- amorphous Pd0.6Si0.4O2 on Ge: ML-r2SCAN with hybrid band edges (remark: a learned potential made the glass; this method failed a lab check) electron barrier height 1.27 eV
- Si with an a-Si₀.₇Nb₀.₃O₂.₁₅ overlayer: ML-r2SCAN with hybrid band edges (remark: a learned potential made the glass; this method failed a lab check) electron barrier height 1.17 eV
- Si with an a-Si₀.₈Hf₀.₂O₂ overlayer: ML-r2SCAN with hybrid band edges (remark: a learned potential made the glass; this method failed a lab check) electron barrier height 2.69 eV
- amorphous Dy2O3 on GaSb: ML-r2SCAN with hybrid band edges (remark: a learned potential made the glass; this method failed a lab check; 4f levels left out) electron barrier height 1.92 eV
- GaN with an a-Nb₀.₅Zr₀.₅O₁.₆₄N₀.₄₁ overlayer: ML-r2SCAN with hybrid band edges (remark: a learned potential made the glass; this method failed a lab check) electron barrier height 0.37 eV
- GaN with an a-B₂O₃ overlayer: ML-r2SCAN with hybrid band edges (remark: a learned potential made the glass; this method failed a lab check) electron barrier height 4.70 eV
- amorphous Mg0.7Sc0.3O1.15 on GaSb: ML-r2SCAN with hybrid band edges (remark: a learned potential made the glass; this method failed a lab check) electron barrier height 2.14 eV
- single-layer WS₂ with an a-Ir₀.₉Hf₀.₁O₂ overlayer: ML-r2SCAN with hybrid band edges (remark: a learned potential made the glass; this method failed a lab check) electron barrier height 0.39 eV
- SiGe with an a-Si₀.₈Pr₀.₂Te₁.₉ overlayer: ML-r2SCAN with hybrid band edges (remark: a learned potential made the glass; this method failed a lab check; 4f levels left out) electron barrier height 1.25 eV
- GaP with an a-TiO₂ overlayer: ML-r2SCAN with hybrid band edges (remark: a learned potential made the glass; this method failed a lab check) electron barrier height 0.04 eV
- amorphous Ho0.8Sr0.2O1.4 on 4H-SiC: ML-r2SCAN with hybrid band edges (remark: a learned potential made the glass; this method failed a lab check; 4f levels left out) electron barrier height -0.30 eV
- AlGaAs₂ with an a-B₂Ti₂O₇ overlayer: ML-r2SCAN with hybrid band edges (remark: a learned potential made the glass; this method failed a lab check) electron barrier height 0.33 eV
- single-layer WS₂ with an a-Al₀.₈Zn₀.₂O₁.₄ overlayer: ML-r2SCAN with hybrid band edges (remark: a learned potential made the glass; this method failed a lab check) electron barrier height 1.48 eV
- single-layer WSe₂ with an a-Nb₀.₇Si₀.₃O₁.₄₃N₀.₆₁ overlayer: ML-r2SCAN with hybrid band edges (remark: a learned potential made the glass; this method failed a lab check) electron barrier height -0.40 eV
- 4H-SiC with an a-Hf₂Ta₂O₉ overlayer: ML-r2SCAN with hybrid band edges (remark: a learned potential made the glass; this method failed a lab check) electron barrier height 0.53 eV
- amorphous La2Ti2O7 on GaN: ML-r2SCAN with hybrid band edges (remark: a learned potential made the glass; this method failed a lab check) electron barrier height 1.40 eV